Predictions of a model fitted to DFT for materials that may not exist (not first-principles results)

non-crystalline Co$_{22}$Fe$_{59}$Ga$_9$Zr$_{10}$ | ML-r²SCAN (remark: a learned potential made the glass) | per-atom formation energy: 0.01 eV atom⁻¹
amorphous Si77Hf23 oxide | ML-r2SCAN+rVV10 (remark: a learned potential made the glass) | per-atom formation energy: -3.10 eV atom⁻¹
glassy Si–N–H (36 at.% Si, 35 at.% N and 29 at.% H, ρ = 2.062 g/cm³) | ML-r2SCAN+rVV10 (remark: a learned potential made the glass) | per-atom formation energy: -0.64 eV atom⁻¹
glassy Nb$_{0.78}$Lu$_{0.22}$O$_{2.28}$ | ML-r2SCAN+rVV10 (remark: a learned potential made the glass) | per-atom formation energy: -3.03 eV atom⁻¹